crystal & symmetry & theory & birefringence Δn at long wavelengths \\
\hline
tetragonal CdZnGa$_4$Se$_8$ & P-4 & ML-r2SCAN shifted to the HSE06 gap & 0.0118 \\